Machine-learning estimates, not calculations

compound; theory; remark; ideal work of separation [J/m²]
hexagonal Ta2GaC(0001)/monoclinic Ir4Si5(100) junction; ML-r2SCAN+rVV10; -; 4.09
P63/mmc C(0001) on P63/mmc Hf(10-10); ML-r2SCAN+rVV10; -; 1.2
Ca(001) on TaC(001) (rock salt structure); ML-r2SCAN+rVV10; this method has passed no lab check, and failed one on pairs that react; 1.52
orthorhombic copper germanium telluride (010)/orthorhombic Y3Ge5(010) junction; ML-r2SCAN+rVV10; -; 0.97
tetragonal iron palladium (101)/tetragonal AgYTe2(100) junction; ML-r2SCAN+rVV10; this method failed a lab check: work of separation; 1.46
trigonal nickel ditelluride (0001)/cubic thorium(111) junction; ML-r2SCAN+rVV10; -; 2.03
copper(111)/strontium oxide (001); ML-r2SCAN+rVV10; this method failed a lab check: a work of adhesion's change between two substrates; 0.9
tetragonal Hf3Ge2(100)/rhombohedral LiPb(10-11) junction; ML-r2SCAN+rVV10; -; 2.12